# Approximate values from a learned model for possibly hypothetical materials

ML-r²SCAN run on tetragonal HfTaCu2Ge4 (#99) finished: resistivity–mean free path product (ρλ) = 31 ×10⁻¹⁶ Ω m²
ML-r²SCAN run on tetragonal ZrZn2As2 (#139) finished: resistivity–mean free path product (ρλ) = 17 ×10⁻¹⁶ Ω m²
ML-r²SCAN run on tetragonal BaAlGeF (#129) finished: resistivity–mean free path product (ρλ) = 148 ×10⁻¹⁶ Ω m²
ML-r²SCAN run on monoclinic PdLa6Pt (#12) finished: resistivity–mean free path product (ρλ) = 26 ×10⁻¹⁶ Ω m²
ML-r²SCAN run on orthorhombic Ga6CuPdRu2Au2 (#69) finished: resistivity–mean free path product (ρλ) = 15 ×10⁻¹⁶ Ω m²
ML-r²SCAN run on orthorhombic IrPd2Pt5 (#69) finished: resistivity–mean free path product (ρλ) = 7 ×10⁻¹⁶ Ω m²
ML-r²SCAN run on La2PdPtGe4 (Amm2) finished: resistivity–mean free path product (ρλ) = 18 ×10⁻¹⁶ Ω m²
ML-r²SCAN run on trigonal LaScAg2Al2 (#164) finished: resistivity–mean free path product (ρλ) = 18 ×10⁻¹⁶ Ω m²
ML-r²SCAN run on tetragonal Nb5B2Bi (#140) finished: resistivity–mean free path product (ρλ) = 27 ×10⁻¹⁶ Ω m²
ML-r²SCAN run on tetragonal La2Ni4Zn3Mg (#115) finished: resistivity–mean free path product (ρλ) = 14 ×10⁻¹⁶ Ω m²
ML-r²SCAN run on orthorhombic La18Ta10Pt3Au5 (#47) finished: resistivity–mean free path product (ρλ) = 29 ×10⁻¹⁶ Ω m²
ML-r²SCAN run on Cr3Sn (Pm-3n) finished: resistivity–mean free path product (ρλ) = 27 ×10⁻¹⁶ Ω m²
ML-r²SCAN run on triclinic As2Ru2In3 (#2) finished: resistivity–mean free path product (ρλ) = 31 ×10⁻¹⁶ Ω m²
ML-r²SCAN run on cubic MgTiNiZn (#216) finished: resistivity–mean free path product (ρλ) = 17 ×10⁻¹⁶ Ω m²
ML-r²SCAN run on monoclinic WCo3Sn4 (#6) finished: resistivity–mean free path product (ρλ) = 29 ×10⁻¹⁶ Ω m²
ML-r²SCAN run on orthorhombic Fe2Co3Ni3 (#47) finished: resistivity–mean free path product (ρλ) = 9 ×10⁻¹⁶ Ω m²